These calculated values have been blurred a little, so none is exact.

In the case of B migration by the interstitial mechanism in SiC (P63mc, 4H, charge +3), the upper bound to the energy barrier for migration in three dimensions from approximate DFT-r2SCAN is about 3.05 eV.
The predicted upper bound to the energy barrier for migration in three dimensions for vacancy-assisted diffusion of substitutional antimony on silicon sites in 4H-SiC (P6_3mc, -2 charge state, unpaired electrons: 1), using approximate DFT-r2SCAN, is 4.01 eV.
The entry for interstitial silver (Ag_i) diffusion in ordered ferroelectric Hf0.5Zr0.5O2 (Pc, +2 charge state, unpaired electrons: 1) records the approximate DFT-r2SCAN two-dimensional migration barrier ΔEm in the (0 1 0) plane (upper limit) as 1.9 eV.
Method: approximate DFT-r2SCAN; property: upper bound to the energy barrier for migration in three dimensions; structure: vacancy-assisted diffusion of substitutional germanium on gallium sites in GaN (-2 charge state); value: about 3.3 eV.
For the upper bound to the energy barrier for migration in three dimensions for vacancy-assisted diffusion of substitutional scandium on aluminum sites in AlN (-3 charge state), the approximate DFT-r2SCAN value is 2.74 eV.
This section concerns vacancy-assisted diffusion of substitutional fluorine on oxygen sites in wurtzite BeO (P6_3mc, +3 charge state) (remark: The guest and the vacancy have formal charges of one sign, so they may repel, and be kept together only by the definition), whose upper bound to the energy barrier for migration in three dimensions in approximate DFT-r2SCAN is about 2.65 eV.
We report the approximate DFT-r2SCAN upper bound to the energy barrier for migration in three dimensions for interstitial molybdenum (Mo_i) diffusion in monoclinic ZrO2 (P2_1/c, +2 charge state, unpaired electrons: 2) (remark: In HSE06 the form with 0 unpaired electrons is 0.13 eV lower, and its own barrier is 3.35 eV) as 2.65 eV.
The upper bound to the energy barrier for migration in three dimensions that approximate DFT-r2SCAN assigns to interstitial silver (Ag_i) diffusion in ZnO (+1 charge state) is 0.99 eV.
If you need the upper bound to the energy barrier for migration in three dimensions for interstitial nitrogen (N_i) diffusion in ordered crystalline ZnGaInO4 (P2/m, -1 charge state), approximate DFT-r2SCAN gives 2.0 eV.
